Machine-learning estimates, not calculations

ML-estimated HSE06 run on rutile SnO2 [P42/mnm, no. 136], Ga–Li complex (Ga_Sn–Li_i) finished: pair binding energy for Fermi level at the conduction band minimum (energy released on pairing) = 0.72 eV
ML-HSE06 run on monoclinic HfO2 [P21/c, no. 14], Cd–Si complex (Cd_Hf–Si_Hf) finished: pair binding energy for (Cd_Hf-Si_Hf) (q = 0) formed from Cd_Hf (q = 0) + Si_Hf (q = 0) (energy released on pairing) = 1.04 eV
ML-HSE06 run on alpha-GaN, Mn–W complex (Mn_Ga–W_Ga) finished: pair binding energy for (Mn_Ga-W_Ga) (q = +3) formed from Mn_Ga (q = 0) + W_Ga (q = +3) (energy released on pairing) = 0.25 eV
ML-predicted HSE06 run on HfZrO4 [Pc, no. 7], Ge–Ta complex (Ge_Hf–Ta_Zr), ordered alloy finished: pair binding energy for Fermi level in the middle of the gap (energy released on pairing) = 0.23 eV
estimated HSE06 run on α-quartz SiO2 [P3221, no. 154], As–Y complex (As_Si–Y_Si) finished: pair binding energy for (As_Si-Y_Si) (q = +1) formed from As_Si (q = +1) + Y_Si (q = 0) (energy released on pairing) = 0.75 eV
ML-estimated HSE06 run on bixbyite In2O3 [Ia-3], Hf on In's site next to W on In's site finished: pair binding energy for (Hf_In-W_In) (q = +3) formed from Hf_In (q = +1) + W_In (q = +3) + e⁻ (energy released on pairing) = -0.53 eV
estimated HSE06 run on InGaZnO4 [P2/m, no. 10], Cd–Sc complex (Cd_In–Sc_In), ordered alloy finished: pair binding energy for (Cd_In-Sc_In) (q = 0) formed from Cd_In (q = 0) + Sc_In (q = 0) (energy released on pairing) = 0.12 eV
surrogate HSE06 run on CuAu-type InGaAs2, Si–Ta complex (Si_In–Ta_In), ordered alloy finished: pair binding energy for neutral pair from neutral constituents (energy released on pairing) = 0.01 eV
surrogate HSE06 run on α-Al2O3, Hf–Ta complex (Hf_Al–Ta_Al) finished: pair binding energy for neutral pair from neutral constituents (energy released on pairing) = 1.67 eV
ML-HSE06 run on zinc blende InP, Ca–Cd complex (Ca_In–Cd_In) finished: pair binding energy for (Ca_In-Cd_In) (q = 0) formed from Ca_In (q = -1) + Cd_In (q = -1) + 2 h⁺ (energy released on pairing) = 0.1 eV
ML-estimated HSE06 run on zircon (ZrSiO4), Cu–In complex (Cu_Zr–In_Si) finished: pair binding energy for (Cu_Zr-In_Si) (q = +1) formed from Cu_Zr (q = +1) + In_Si (q = 0) (energy released on pairing) = 0.98 eV
estimated HSE06 run on diamond cubic Si, Ga–Mn complex (Ga_Si–Mn_Si) finished: pair binding energy for (Ga_Si-Mn_Si) (q = 0) formed from Ga_Si (q = -1) + Mn_Si (q = +1) (energy released on pairing) = 0.84 eV
ML-predicted HSE06 run on C [Fd-3m], O on C's site next to interstitial Fe finished: pair binding energy for (O_C-Fe_i) (q = 0) formed from O_C (q = 0) + Fe_i (q = 0) (energy released on pairing) = 4.48 eV
ML-HSE06 run on monoclinic ZrO2, La–O complex (La_Zr–O_i) finished: pair binding energy for (La_Zr-O_i) (q = -1) formed from La_Zr (q = -1) + O_i (q = 0) (energy released on pairing) = 0.49 eV
surrogate HSE06 run on rutile GeO2 [P42/mnm, no. 136], C–C complex (C_Ge–C_O) finished: pair binding energy for (C_Ge-C_O) (q = +2) formed from C_Ge (q = 0) + C_O (q = +2) (energy released on pairing) = 3.11 eV
ML-predicted HSE06 run on β-SiC, Sn–H complex (Sn_Si–H_i) finished: pair binding energy for neutral pair from neutral constituents (energy released on pairing) = 0.17 eV
ML-HSE06 run on molybdenite (MoS2) [P63/mmc, no. 194], C–Si complex (C_Mo–Si_Mo) finished: pair binding energy for (C_Mo-Si_Mo) (q = -2) formed from C_Mo (q = -1) + Si_Mo (q = -1) (energy released on pairing) = 0.53 eV
ML-HSE06 run on wurtzite AlN, defect pair of an In atom occupying an Al lattice site and a vanadium interstitial finished: pair binding energy for Fermi level at the conduction band minimum (energy released on pairing) = 0.54 eV
estimated HSE06 run on sinoite (Si2N2O), N–Si complex (N_O–Si_i) finished: pair binding energy for Fermi level at the conduction band minimum (energy released on pairing) = -0.67 eV
surrogate HSE06 run on zinc blende GaAs, Fe–Zr complex (Fe_Ga–Zr_Ga) finished: pair binding energy for Fermi level at the valence band maximum (energy released on pairing) = 0.12 eV
ML-estimated HSE06 run on monoclinic Ga2O3, Ge–Mn complex (Ge_Ga–Mn_i) finished: pair binding energy for (Ge_Ga-Mn_i) (q = +3) formed from Ge_Ga (q = +1) + Mn_i (q = +2) (energy released on pairing) = -0.85 eV
estimated HSE06 run on wurtzite BeO [P63mc, no. 186], Hf–I complex (Hf_Be–I_O) finished: pair binding energy for (Hf_Be-I_O) (q = -2) formed from Hf_Be (q = -1) + I_O (q = -1) (energy released on pairing) = 2.03 eV
ML-estimated HSE06 run on tetragonal SrTiO3 [I4/mcm, no. 140], Cl–Cr complex (Cl_i–Cr_i) finished: pair binding energy for Fermi level at the conduction band minimum (energy released on pairing) = 0.25 eV
estimated HSE06 run on wurtzite ZnO [P63mc], Be on Zn's site next to interstitial H finished: pair binding energy for (Be_Zn-H_i) (q = +1) formed from Be_Zn (q = 0) + H_i (q = +1) (energy released on pairing) = 0.42 eV